Estimates for ideal, clean interfaces

hcp Er(0001)/orthorhombic NiSi(011)
functional: estimated r2SCAN+rVV10
work of separation: 3.85 J/m²

tetragonal VNi₃(112)/fcc Cu(100)
functional: estimated r2SCAN+rVV10
work of separation: 3.91 J/m²

tetragonal ZrSiS(001)/L21 Co₂FeAl(111)
functional: estimated r2SCAN+rVV10
work of separation: 1.82 J/m²

I4/mmm Gd2BiO2(001) on P63/mmc Ta4AlC3(0001)
functional: estimated r2SCAN+rVV10
work of separation: 3.14 J/m²

P4/mmm MnAl(001) on P-6m2 ZrTe(11-20)
functional: estimated r2SCAN+rVV10
work of separation: 2.32 J/m²

cubic GaP(100)/orthorhombic Rb₂Se₃(010)
functional: estimated r2SCAN+rVV10
work of separation: 0.55 J/m²

rock-salt InTe(100)/pyrite-type PdAs₂(100)
functional: estimated r2SCAN+rVV10
work of separation: 1.01 J/m²

antiperovskite Ti₃InN(100)/cubic Ir₃Ge₇(100)
functional: estimated r2SCAN+rVV10
work of separation: 3.18 J/m²

orthorhombic NiSi(001)/rock-salt TbAs(100)
functional: estimated r2SCAN+rVV10
work of separation: 1.61 J/m²

rhombohedral ZnPtF₆(011̄2)/hexagonal GaN(101̄0)
functional: estimated r2SCAN+rVV10
work of separation: 1.12 J/m²

cubic Rb₃AuO(110)/cubic Ge(110)
functional: estimated r2SCAN+rVV10
work of separation: 0.63 J/m²

cubic LaNi₂(111)/half-Heusler TmNiSb(100)
functional: estimated r2SCAN+rVV10
remark: this method failed a lab check: work of separation
work of separation: 2.27 J/m²